Estimates, from a fitted model

Columns: ML-estimated formation enthalpy [eV/atom]; ML-estimated melting point [K]; ML-estimated volume per atom V₀ [Å³]; ML-estimated highest phonon frequency [cm⁻¹]
Tl₂Y | -0.42, 1274, 26, 140
Pb₃SrO₇ | -1.4, 1398, 14.1, 630
Co₀.₇₅Al₀.₂₅O₁.₃₃ | -1.9, 1930, 9.4, 720
InLi₃F₆ | -3.0, 1085, 10.8, 590
Pd₂Eu₂O₇ | -1.9, 1722, 12.1, 610
TeVF₃ | -2.3, 720, 16.9, 620
V₂La₂O₇ | -3.2, 2044, 12.3, 760
Tb2Hg6As2Ru | -0.45, 1066, 22, 210
SmFO | -4.2, 2456, 14.2, 470
NaCe₃O₄ | -3.2, 2309, 15.6, 390
W₀.₉Nb₀.₁O₃ | -2.2, 1486, 14.1, 1100
Cu₂CaSe₂O₇ | -1.4, 1091, 13.6, 860
MgFe2 | 0.02, 1360, 14.2, 330
Cd₀.₀₇Mg₀.₉₃O | -3.0, 2523, 9.6, 570
Nb₂Ho₆K₂O₁₅ | -3.5, 2198, 13.6, 800
scandium difluoride | -3.7, 1421, 12.6, 450
YBrO | -3.3, 1657, 20, 530
Ni₃W | -0.08, 1746, 11.9, 270
AgK (P1̄) | 0.05, 600, 35, 130
Cs₁₄CoSO₁₁ | -1.6, 861, 28, 660
indium antimonate | -1.8, 1873, 11.9, 800
HoAgF₄ | -3.3, 1153, 13.9, 440
NaBH₂CO₅ | -1.8, 709, 9.9, 3200
Cs₃P₃SF₂₄ | -2.7, 397, 16.6, 1000